All results below come from a machine-learned surrogate that estimates what the named method would give; none is a calculation or measurement. Some random noise has been added.

In the ML-HSE06 description of the nearest-neighbour configuration of the Se_Ge substitutional defect and the P_Ge substitutional defect in Ge, the binding energy (energy released when two neutral defects form a neutral pair) is about 1.03 eV.
The ML-HSE06 data give the binding energy (separated minus paired, all defects neutral) for the first-neighbour pair formed by one Cl atom in place of a host Si atom and the Mo_i defect in Si (Fd-3m) as 1.7 eV.
ML-HSE06 defect-pair binding energy (all species neutral, positive for attraction) for a complex of interstitial Fe and the Au_Si substitutional defect at nearest-neighbour separation in SiGe, ordered as zinc blende (the real alloy is random): 1.3 eV.
The value we adopt for the ML-HSE06 binding energy of Cu on the Si sublattice paired with Pt at a site normally held by Si at nearest-neighbour distance in Si (remark: all defects neutral) is 0.8 eV.
Q: What is the ML-HSE06 neutral complex binding energy for the first-neighbour pair formed by a single Mn interstitial and the F_Si substitutional defect in SiGe, ordered as zinc blende (the real alloy is random)? A: 2.5 eV.
The short answer is that the ML-HSE06 pair binding energy (neutral charge states, negative if unbound) for SiGe, ordered as zinc blende (the real alloy is random) containing the N-on-Ge substitution and the V_Ge defect as nearest neighbours is 2.2 eV.
The ML-HSE06 prediction for the binding energy (energy released when two neutral defects form a neutral pair) of Fe substituting for Si immediately neighbouring the Nb interstitial in silicon is 2.5 eV.
The ML-HSE06 pairwise binding energy for a defect pair in silicon with S substituting for Si next to Sc at a site normally held by Si (remark: all defects neutral) is 2.57 eV.
With the ML-HSE06 functional, the neutral-pair binding energy for the Zr interstitial and a vacancy left by a missing Ge atom side by side in SiGe, ordered as zinc blende (the real alloy is random) works out to 2.64 eV.
Based on ML-HSE06, the defect binding energy (pair and separate parts all uncharged, positive means bound) for Au at an interstitial site and Cd substituting for Ge on neighbouring sites in SiGe (F-43m) is estimated at 1.7 eV.
The value we adopt for the ML-HSE06 pair binding energy of Mo at a site normally held by Ge immediately neighbouring As substituting for Ge in Ge (remark: all defects neutral) is 1.30 eV.
